Machine-learning estimates for known or invented materials (not first-principles results):

Crystal  Symmetry  Theory  Result
Sr7Al5  C2/m  ML-r2SCAN  ω_p 1.88 eV
TaNi3 on top of InGaAs2(001)  -  ML-r2SCAN  specific interfacial energy 1.04 J/m^2